Output of a DFT surrogate for materials that may not exist (not calculations)

When RhTe on a ZnSe (110) substrate is calculated with ML-r2SCAN with HSE06 band edges (remark: this method failed a lab check), the n-type SBH is 1.4 eV.

When Ni on an O-terminated diamond (111) substrate is calculated with ML-r2SCAN with HSE06 band edges (remark: this method failed a lab check), the n-type SBH is 3.9 eV.

When WB2 on CdSe(0001) is calculated with ML-r2SCAN with HSE06 band edges (remark: this method failed a lab check), the n-type SBH is -0.4 eV.

We ran ML-r2SCAN with HSE06 band edges on ScAu on an AlN (000-1) substrate (remark: this method failed a lab check) and found that its n-type SBH is 1.9 eV.